{"compound": "orthorhombic Ge₂SeS", "space_group": "Pmc2₁, orthorhombic", "system": "fluorine-on-sulfur substitution", "method": "an ML model of the study of a defect (r²SCAN+rVV10, against HSE06's band edges, with one trapped carrier's self-interaction removed)", "remark": "further charges may be stable", "defect's formation energy in mid-gap, under the growth that favours it [eV]": 1.27}
{"compound": "rhombohedral TlIO₃", "space_group": "R3m, rhombohedral", "system": "interstitial oxygen, at the defect's most favorable μ limit", "method": "ML-r²SCAN with HSE06 band edges", "remark": "further charges may be stable", "formation energy with Fermi level in mid gap [eV]": 0.98}
{"compound": "Ba2GaTaO6", "space_group": "Fm-3m", "system": "interstitial H", "method": "an ML model of the study of a defect (r²SCAN, against HSE06's band edges, with one trapped carrier's self-interaction removed)", "remark": "further charges may be stable", "defect's formation energy in mid-gap, under the growth that favours it [eV]": 1.54}
{"compound": "orthorhombic GaTmO₃", "space_group": "Pnma, orthorhombic", "system": "zirconium-on-thulium substitution, at the defect's most favorable μ limit", "method": "ML-r²SCAN with HSE06 band edges", "remark": "further charges may be stable", "formation energy with Fermi level in mid gap [eV]": -0.15}
{"compound": "hexagonal Ca₃Ge₄", "space_group": "P6₃/m, hexagonal", "system": "phosphorus-on-germanium substitution, at the defect's most favorable μ limit", "method": "ML-r²SCAN with HSE06 band edges", "remark": "further charges may be stable", "formation energy with Fermi level in mid gap [eV]": 0.43}
{"compound": "triclinic Tl₃Ta₄KO₁₂", "space_group": "P1, triclinic", "system": "tungsten-on-tantalum substitution, at the defect's most favorable μ limit", "method": "ML-r²SCAN with HSE06 band edges", "remark": "further charges may be stable", "formation energy with Fermi level in mid gap [eV]": -0.05}
{"compound": "triclinic C₁₁H₈ClN₅O₇", "space_group": "P-1, triclinic", "system": "interstitial hydrogen, at the defect's most favorable μ limit", "method": "ML-r²SCAN with HSE06 band edges", "remark": "further charges may be stable", "formation energy with Fermi level in mid gap [eV]": 0.98}
{"compound": "orthorhombic GeS", "space_group": "Pnma, orthorhombic", "system": "cobalt-on-germanium substitution, at the defect's most favorable μ limit", "method": "ML-r²SCAN+rVV10 with HSE06 band edges", "remark": "further charges may be stable", "formation energy with Fermi level in mid gap [eV]": 1.38}
{"compound": "sperrylite (PtAs₂)", "system": "platinum vacancy, at the defect's most favorable μ limit", "method": "ML-r²SCAN with HSE06 band edges", "remark": "further charges may be stable", "formation energy with Fermi level in mid gap [eV]": 3.78}
{"compound": "K5CaTaP4", "space_group": "Cc", "system": "Li on Ca's site, in the growth that favours it most", "method": "ML-r²SCAN with HSE06 band edges", "remark": "further charges may be stable", "formation energy with Fermi level in mid gap [eV]": 0.64}
{"compound": "orthorhombic Re₂O₇", "space_group": "P2₁2₁2₁, orthorhombic", "system": "hydrogen interstitial", "method": "an ML model of the study of a defect (r²SCAN, against HSE06's band edges)", "remark": "further charges may be stable", "defect's formation energy in mid-gap, under the growth that favours it [eV]": -0.06}
{"compound": "cubic Zn₄TeSe₃", "space_group": "P-43m, cubic", "system": "fluorine-on-tellurium substitution, at the defect's most favorable μ limit", "method": "ML-r²SCAN+rVV10 with HSE06 band edges", "remark": "further charges may be stable", "formation energy with Fermi level in mid gap [eV]": 1.18}
{"compound": "orthorhombic SnO₂", "space_group": "Pbcn, orthorhombic", "system": "hydrogen interstitial, at the defect's most favorable μ limit", "method": "ML-r²SCAN with HSE06 band edges", "remark": "further charges may be stable", "formation energy with Fermi level in mid gap [eV]": -0.76}
{"compound": "hexagonal Nb₇GaO₁₉", "space_group": "P-6c2, hexagonal", "system": "interstitial niobium, at the defect's most favorable μ limit", "method": "ML-r²SCAN with HSE06 band edges", "remark": "further charges may be stable", "formation energy with Fermi level in mid gap [eV]": -2.72}
{"compound": "rhombohedral Sn₄Se₃S", "space_group": "R3m, rhombohedral", "system": "chlorine interstitial", "method": "an ML model of the study of a defect (r²SCAN, against HSE06's band edges, with one trapped carrier's self-interaction removed)", "remark": "further charges may be stable", "defect's formation energy in mid-gap, under the growth that favours it [eV]": 1.33}
{"compound": "monoclinic RhPO₄", "space_group": "P2/c, monoclinic", "system": "lithium interstitial", "method": "an ML model of the study of a defect (r²SCAN, against HSE06's band edges)", "remark": "further charges may be stable", "defect's formation energy in mid-gap, under the growth that favours it [eV]": 1.77}
{"compound": "MgIn2SnAs4", "space_group": "I-42m", "system": "Ni on Sn's site", "method": "an ML model of the study of a defect (r²SCAN+rVV10, against HSE06's band edges)", "remark": "further charges may be stable", "defect's formation energy in mid-gap, under the growth that favours it [eV]": 2.31}
{"compound": "cubic Ca₃SrO₄", "space_group": "Pm-3m, cubic", "system": "magnesium interstitial", "method": "an ML model of the study of a defect (r²SCAN, against HSE06's band edges)", "remark": "further charges may be stable", "defect's formation energy in mid-gap, under the growth that favours it [eV]": 1.86}
{"compound": "CaZn2As2", "space_group": "P-3m1", "system": "Mn on Ca's site, in the growth that favours it most", "method": "ML-r²SCAN with HSE06 band edges", "remark": "further charges may be stable", "formation energy with Fermi level in mid gap [eV]": 0.32}
{"compound": "wurtzite-stannite ZnCu₂SiSe₄", "system": "hydrogen interstitial", "method": "an ML model of the study of a defect (r²SCAN, against HSE06's band edges)", "remark": "further charges may be stable", "defect's formation energy in mid-gap, under the growth that favours it [eV]": 1.81}
{"compound": "triclinic K₆Se₄I₉", "space_group": "P1, triclinic", "system": "iron-on-selenium substitution, at the defect's most favorable μ limit", "method": "ML-r²SCAN with HSE06 band edges", "remark": "further charges may be stable", "formation energy with Fermi level in mid gap [eV]": 1.36}
{"compound": "ZnSiAsP", "space_group": "I212121", "system": "Ge on P's site, in the growth that favours it most", "method": "ML-r²SCAN with HSE06 band edges", "remark": "further charges may be stable", "formation energy with Fermi level in mid gap [eV]": 0.86}
{"compound": "rhombohedral AsPO₄", "space_group": "R3, rhombohedral", "system": "arsenic vacancy, at the defect's most favorable μ limit", "method": "ML-r²SCAN with HSE06 band edges", "remark": "further charges may be stable", "formation energy with Fermi level in mid gap [eV]": 2.14}